Hf₀.₆Sc₀.₄O₁.₈/1L-WS₂ insulator-semiconductor interface
functional: ML-r2SCAN with hybrid band edges
remark: a learned potential made the glass; this method failed a lab check
conduction band lineup (Hf₀.₆Sc₀.₄O₁.₈ measured from WS₂): 2.11 eV

Ti₀.₇Sr₀.₃O₁.₇/GaN insulator-semiconductor interface
functional: ML-r2SCAN with hybrid band edges
remark: a learned potential made the glass; this method failed a lab check
conduction band lineup (Ti₀.₇Sr₀.₃O₁.₇ measured from GaN): 1.18 eV

amorphous Al0.9Sc0.1O1.5 on GaSb
functional: ML-r2SCAN with hybrid band edges
remark: a learned potential made the glass; this method failed a lab check
conduction band lineup (Al₀.₉Sc₀.₁O₁.₅ measured from GaSb): 2.44 eV

Al₀.₆Si₀.₄O₀.₃₈N₀.₈₈/4H-SiC insulator-semiconductor interface
functional: ML-r2SCAN with hybrid band edges
remark: a learned potential made the glass; this method failed a lab check
conduction band lineup (Al₀.₆Si₀.₄O₀.₃₈N₀.₈₈ measured from 4H-SiC): 0.99 eV

Mg₀.₆La₀.₄O₁.₂/4H-SiC insulator-semiconductor interface
functional: ML-r2SCAN with hybrid band edges
remark: a learned potential made the glass; this method failed a lab check
conduction band lineup (Mg₀.₆La₀.₄O₁.₂ measured from 4H-SiC): 0.14 eV

Si₀.₈Ga₀.₂O₁.₉/GaAs insulator-semiconductor interface
functional: ML-r2SCAN with hybrid band edges
remark: a learned potential made the glass; this method failed a lab check
conduction band lineup (Si₀.₈Ga₀.₂O₁.₉ measured from GaAs): 2.80 eV

La₀.₇Y₀.₃O₁.₅/1L-MoS₂ insulator-semiconductor interface
functional: ML-r2SCAN with hybrid band edges
remark: a learned potential made the glass; this method failed a lab check
conduction band lineup (La₀.₇Y₀.₃O₁.₅ measured from MoS₂): 3.71 eV

Sc₀.₈Ti₀.₂O₁.₆/4H-SiC insulator-semiconductor interface
functional: ML-r2SCAN with hybrid band edges
remark: a learned potential made the glass; this method failed a lab check
conduction band lineup (Sc₀.₈Ti₀.₂O₁.₆ measured from 4H-SiC): 0.18 eV